monoclinic InCs3S3 in #12 / ML-r²SCAN+rVV10 / specific heat at constant volume at 298 K: 0.27 J/g·K
tetragonal AgGa2As7Se9S2 in #119 / ML-r²SCAN+rVV10 / specific heat at constant volume at 298 K: 0.32 J/g·K
cubic Zn2Zr in #227 / ML-r²SCAN / specific heat at constant volume at 298 K: 0.32 J/g·K
orthorhombic CrPbSe4 in #65 / ML-r²SCAN / specific heat at constant volume at 298 K: 0.25 J/g·K
Zr5InNi3Sn11 in P63/mmc / ML-r²SCAN / specific heat at constant volume at 298 K: 0.23 J/g·K
orthorhombic Fe4BaS7 in #31 / ML-r²SCAN / specific heat at constant volume at 298 K: 0.45 J/g·K
tetragonal Ba5O4S in #139 / ML-r²SCAN+rVV10 / specific heat at constant volume at 298 K: 0.30 J/g·K
cubic ZnPd2Be in #225 / ML-r²SCAN / specific heat at constant volume at 298 K: 0.31 J/g·K
SmTiAg in F-43m / ML-r²SCAN / specific heat at constant volume at 298 K: 0.23 J/g·K
tetragonal Mn6Si2GeBr6O9 in #87 / ML-r²SCAN / specific heat at constant volume at 298 K: 0.45 J/g·K
hexagonal SnZnNa2 in #194 / ML-r²SCAN / specific heat at constant volume at 298 K: 0.42 J/g·K
tetragonal CoMnSeO6 in #102 / ML-r²SCAN+U / specific heat at constant volume at 298 K: 0.54 J/g·K
rhombohedral Ca4K3CsN12O24 in #146 / ML-r²SCAN / specific heat at constant volume at 298 K: 0.80 J/g·K
orthorhombic VCaPO4 in #63 / ML-r²SCAN+U / specific heat at constant volume at 298 K: 0.66 J/g·K
rhombohedral ordered Cs0.2Rb0.8I in #166 / ML-r²SCAN+rVV10 / specific heat at constant volume at 298 K: 0.22 J/g·K
Hf3V3W2CN in Fd-3m / ML-r²SCAN / specific heat at constant volume at 298 K: 0.20 J/g·K